# Output of a DFT surrogate (not first-principles results)

Pd3NbZr4 (space group P4/mmm) / ML-DFT (r2SCAN) / minimum unscreened plasma frequency: 3.32 eV
RhPdBa8 (space group I4/mmm) / ML-DFT (r2SCAN) / minimum unscreened plasma frequency: 1.56 eV
Ga8O2N (space group P-3m1) / ML-DFT (r2SCAN) / minimum unscreened plasma frequency: 2.63 eV
Ir3NiLa (space group Pnma) / ML-DFT (r2SCAN) / minimum unscreened plasma frequency: 2.17 eV